BaAu2SnS4 (I222) by ML-HSE06 => optical permittivity ε_opt 5.89
a-SiTaOxNy (Si:Ta = 85:15, O:N = 88:12) by ML-r2SCAN (remark: a learned potential made the glass) => predicted E_g including tail states 2.90 eV